Surrogate-model predictions

At the ML-estimated r2SCAN level, the N interstitial, q = -2 in SiC (F-43m) (3C) shows a migration energy of 2.25 eV. At the surrogate r2SCAN level, interstitial Mg in the +2 charge state in tetragonal ZrO2 shows a hopping barrier for long-range diffusion of 2.12 eV. At the ML-estimated HSE06 level, the nearest-neighbour pair of one Li atom in an interstitial position and C substituting for Si in α-quartz SiO2 shows an energy gain upon C_Si(+1) + Li_i(+1) → C_Si–Li_i(+2) of -0.51 eV. At the ML-predicted HSE06 level, Ta substituting for Hf next to a Li atom at an interstitial site in monoclinic HfO2 shows a charge-neutral pair binding energy of 0.82 eV. At the ML-estimated HSE06 level, the nearest-neighbour configuration of the Al-on-Y substitution and the Ga-on-Y substitution in bixbyite Y2O3 (remark: shallow levels aren't counted) shows a transition level above valence band (0/-2) of 5 eV. At the ML-estimated r2SCAN level, Ni migration by the interstitial mechanism in TiO2 (I41/amd) (anatase, charge +3) shows a hopping barrier for long-range diffusion of 0.86 eV. According to ML-HSE06, the Re_Al substitutional defect directly beside the Hf_Al substitutional defect in α-Al2O3 (remark: shallow levels aren't counted) has a location of ε(+1/0) above the valence band edge of 5.68 eV. At the surrogate HSE06 level, a single Li atom replacing Zn and Ta on the Zn sublattice side by side in B4 ZnO shows a binding energy with the Fermi level at the conduction band's bottom of 0.74 eV.